## Al3W/a-HfSiO4 gate stack
ML-DFT-r2SCAN results
remark: a learned potential made the glass
W_sep (unrelaxed): 1.08 J/m^2

## IrZnLi5F11 (#174)
ML-DFT-HSE06 results
clamped-ion dielectric permittivity ε(∞): 2.33